Estimates, from a fitted model

Columns: ML-estimated coefficient of linear thermal expansion [10⁻⁶ K⁻¹]; ML-estimated melting point [K]; ML-estimated volume modulus [GPa]; ML-estimated highest phonon frequency [cm^-1]
Na₂₄C₁₃₆ is 11.0, 1600, 105, 1600
Sr4LaFe3O10 is 10.5, 1800, 126, 710
orthorhombic Ti₃PtO₈ (Pbcn) is 7.1, 1800, 200, 810
HgC1.7S0.3N2 is 22.4, 410, 13.9, 2400
Ga₉Al₄Sb₁₃ is 6.2, 990, 57, 320
Hf₃GeC₂ is 7.4, 2900, 201, 630
Fe2SO2 is 12.8, 1300, 94, 670
cubic CdH₂ (Fm3̄m) is 25.9, 470, 32.9, 1300
ScBr3 is 23.6, 1000, 15.5, 280
O₀.₅S₀.₅ is 30.9, 290, 9.1, 950
In₁.₉₉₆Mg₀.₀₀₄SiO₅ is 7.3, 2000, 134, 1000
PI₃O is 29.1, 430, 10.1, 860
hexagonal Be₃Lu₂O₁₈Si₆ (P6/mcc) is 1.9, 2000, 168, 1200
Li₆Eu₂Cl₇N is 26.6, 980, 34.1, 440
ErSbO4 is 6.8, 2000, 165, 780
Hf3Si0.2Ge0.8C2 is 7.7, 2800, 192, 650